Approximate values from a learned model for materials that may not exist (not simulated directly):

Calculations on the (100) surface of Ba2ZnTeO6 (space group Fm-3m) with ML-PBEsol yield an ionization energy of 3.99 eV.
With ML-r²SCAN+U, we obtain for Mn₂CrCo₃(PO₄)₆ (space group R3, No. 146) a shear elastic modulus of 59 GPa.
Calculations on amorphous Au79Al21 oxide with ML-r2SCAN (remark: a learned potential made the glass) yield an E_form of -1.55 eV atom⁻¹.
With an ML model of a learned potential, we obtain for a-AsSeS (atomic ratio As:Se:S = 20:61:19) a ρ of 3.79 g/cm3.